Rough figures, taken from calculations and perturbed at random.

Estimated barrier to long-range migration in three dimensions for Ti migration by the vacancy mechanism in Ir (Fm-3m, fcc, on Ir's site, paired with a vacancy of Ir) (approximate r²SCAN): 2.50 eV.
Approximate r²SCAN predicts the barrier to long-range migration in three dimensions for diffusion of interstitial iron in diamond-cubic C (q = +1, unpaired electrons: 1) to be about 1.8 eV.
If approximate r²SCAN is used for F migration by the vacancy mechanism in MgO (Fm-3m, rock-salt, on O's site, paired with a vacancy of O, charge +1) (remark: At the highest saddle the closed shell isn't the lowest electronic state), the resulting barrier to long-range migration in three dimensions is 4.18 eV.
For O migration by the vacancy mechanism in ZnS (F-43m, zinc-blende, on S's site, paired with a vacancy of S, charge 0), the barrier to long-range migration in three dimensions at the approximate HSE level of theory is about 3.04 eV.
The migration barrier in the (0 0 1) plane for diffusion of interstitial manganese in wurtzite GaN (q = +2, unpaired electrons: 5), according to approximate HSE, is about 1.3 eV.
The entry for diffusion of interstitial indium in θ-Al2O3 (q = +1) records the approximate HSE barrier to migration in the [0 1 0] direction as about 1.5 eV.
With approximate HSE, the barrier to migration in the [1 1 0] direction for La migration by the interstitial mechanism in HfO2 (P21/c, monoclinic, charge +3) (remark: In r2SCAN a form with the displaced host atom further from the guest, or the host further rearranged, lies up to 0.1 eV below the lowest compact form) is 1.3 eV.
We report the approximate r²SCAN barrier to long-range migration in three dimensions for Cl migration by the interstitial mechanism in MgO (Fm-3m, rock-salt, charge -1) as 0.8 eV.
The table lists the approximate r²SCAN barrier to long-range migration in three dimensions for diffusion of interstitial antimony in rutile GeO2 (q = +3) as 3.07 eV.
Density functional theory with approximate r²SCAN puts the migration barrier in the (0 0 1) plane for vacancy-mediated silver diffusion on the cobalt sublattice in hcp Co at 1.33 eV.
Turning to diffusion of interstitial titanium in diamond-cubic Si (q = 0, unpaired electrons: 2), the approximate r²SCAN barrier to long-range migration in three dimensions amounts to about 2.1 eV.
Using approximate r²SCAN, we find that the barrier to migration in the [0 1 0] direction for vacancy-mediated magnesium diffusion on the titanium sublattice in anatase TiO2 (q = -6) (remark: The guest and the vacancy have formal charges of one sign, so they may repel, and be kept together only by the definition) is about 2.20 eV.
We consider diffusion of interstitial chromium in fluorite-type CaF2 (q = +1, unpaired electrons: 5) (remark: r2SCAN's barrier changed by -0.31 eV from the smaller supercell to the larger, so it may not be converged in the cell's size), for which the approximate HSE barrier to long-range migration in three dimensions is about 1.67 eV.
At the approximate r²SCAN level, the migration barrier in the (1 0 0) plane for diffusion of interstitial ruthenium in monoclinic HfO2 (q = +1, unpaired electrons: 1) is about 3.23 eV.
The barrier to long-range migration in three dimensions obtained with approximate r²SCAN for vacancy-mediated nitrogen diffusion on the oxygen sublattice in corundum Al2O3 (q = -1) (remark: At the highest saddle the closed shell isn't the lowest electronic state) is 4.9 eV.
